ML-r2SCAN with HSE06 band edges predicts that F_O in monoclinic Ba2BiSbO6 (at the defect's most favorable μ limit) (remark: further charges may be stable) has a formation energy with Fermi level in mid gap of 0.73 eV. an ML model of the study of a defect (r2SCAN, against HSE06's band edges) predicts that F_i in zinc telluride in P63mc (remark: further charges may be stable) has a defect's formation energy in mid-gap, under the growth that favours it of 0.55 eV. ML-r2SCAN with HSE06 band edges gives P on Ca's site in CaGeP2 in I-42d (in the growth that favours it most) (remark: further charges may be stable) a formation energy with Fermi level in mid gap of 1.36 eV. ML-r2SCAN with HSE06 band edges predicts that Y_Ca in calcium tellurite in P21 (at the defect's most favorable μ limit) (remark: further charges may be stable) has a formation energy with Fermi level in mid gap of 0.36 eV. ML-r2SCAN with HSE06 band edges gives I on O's site in LiNb3O8 in Cmcm (in the growth that favours it most) (remark: further charges may be stable) a formation energy with Fermi level in mid gap of 0.31 eV. ML-r2SCAN with HSE06 band edges gives Cr_Cu in orthorhombic BaCu2Se2 (at the defect's most favorable μ limit) (remark: further charges may be stable) a formation energy with Fermi level in mid gap of 1.78 eV. an ML model of the study of a defect (r2SCAN+rVV10, against HSE06's band edges) predicts that interstitial H in PrTeI in Pmmn (remark: further charges may be stable) has a defect's formation energy in mid-gap, under the growth that favours it of 1.68 eV. ML-r2SCAN+rVV10 with HSE06 band edges predicts that Na on La's site in Na2LaBiTe4 in P2/m (in the growth that favours it most) (remark: further charges may be stable) has a formation energy with Fermi level in mid gap of 0.05 eV.